Machine-learning estimates, not calculations

According to ML-predicted hybrid DFT (HSE06), the complex formed by cobalt at an interstitial site and a vacancy on the oxygen sublattice (Co_i–V_O) in baddeleyite (ZrO2) has an association energy (Fermi level at the host's own trapped hole's level, energy released on pairing) of -0.69 eV. At the ML-hybrid DFT (HSE06) level, F on O's site next to interstitial Mn in theta-Al2O3 in C2/m (remark: shallow levels aren't counted) shows a donor level (+/0) above Ev of 5.39 eV.